KTaₓNb₁₋ₓO₃ (x = 0.25)/SrₓPb₁₋ₓSnO₃ (x = 0.5), coherently strained to (001)-oriented KNbO₃
functional: an ML model of a dielectric-dependent hybrid+SOC
remark: this method failed a lab check
conduction-band offset (Sr₀.₅Pb₀.₅SnO₃ minus KTa₀.₂₅Nb₀.₇₅O₃): 0.84 eV

I4/mmm Y2BiO2(001) on Fm-3m RbH(100)
functional: ML-r2SCAN+rVV10 with HSE06 band edges
remark: this method failed a lab check
φBn: 0.56 eV

Cu₂Ag₂TeSeF₂ (P4/nmm, tetragonal)
functional: ML-r2SCAN+rVV10
predicted energy gap: 0.00 eV

stannite-type Ag₂ZnGeSe₄, Ni_Zn defect
functional: ML-HSE
remark: further charges may be stable
acceptor ionization energy (0/-): 0.83 eV

PbRuO₃ (Pnma, orthorhombic)
functional: ML-GGA-PBEsol
shear modulus of elasticity: 68 GPa

Sr5Sc2Te8 (I4/mmm)
functional: ML-r²SCAN
mh: 0.56 m_0

Mo₃AlB₄ (Pmmm, orthorhombic)
functional: ML-r²SCAN
E_f: -0.41 eV atom⁻¹

ordered Ge₀.₁₂₅Si₀.₈₇₅ (P-43m, cubic), Znᵢ defect
functional: an ML model of the study of a defect (r2SCAN, against HSE06's band edges)
remark: further charges may be stable
E_form (mid-gap Fermi level, growth conditions favoring the defect): 2.45 eV

TiAl3 on GaSb(001)
functional: ML-r²SCAN
specific interfacial energy: 1.13 J/m²

amorphous Ge oxynitride with 35% N
functional: ML-HSE
remark: a learned potential made the glass
predicted band gap Eg including band-tail states: 3.33 eV

HgₓMg₁₋ₓS (x = 0.3125)/GaAs, coherently strained to (001)-oriented GaAs
functional: ML-HSE06+SOC
remark: this method failed a lab check
conduction-band offset (GaAs minus Hg₀.₃₁₂₅Mg₀.₆₈₇₅S): 0.32 eV

Mg₅Tl₂Ga (I4/mcm, tetragonal), (312)-oriented surface
functional: ML-r²SCAN
E_vac − EF: 3.76 eV